Surrogate-model predictions for possibly hypothetical materials (not first-principles results).

compound; space group; functional; resistivity times mean free path [×10⁻¹⁶ Ω m²]
Zr₂Zn₂Ir₇Rh₃ intermetallic; Pmma, #51; ML-r²SCAN; 13
Ca₂YIn₄As₉Ir₄; P4/mmm, #123; ML-r²SCAN; 29
Ac3Ti4Sn2Se10; Pc; ML-r2SCAN+rVV10; 99
Ti₃TaIn₂ intermetallic; P4₂/mcm, #132; ML-r²SCAN; 27
Ba₂Sr₂₀Ga₅Pd₈ intermetallic; Fm3̄m, #225; ML-r2SCAN+rVV10; 56
manganese vanadium bromide (MnVBr₆); P6₃/mmc, #194; ML-r2SCAN+U+rVV10; 83
hafnium copper aluminum arsenide (Hf₃CuAl₃As₂); P6̄2m, #189; ML-r²SCAN; 31
hafnium lead carbide (Hf₃Pb₂C₂); C2/m, #12; ML-r²SCAN; 19
La₆P₅F; C2/m, #12; ML-r2SCAN+rVV10; 28
Mg2PdCd3; Fmmm; ML-r²SCAN; 13
nickel indium sulfide (NiInS); F4̄3m, #216; ML-r²SCAN; 16
La₄SbTeS₂; Imma, #74; ML-r2SCAN+rVV10; 31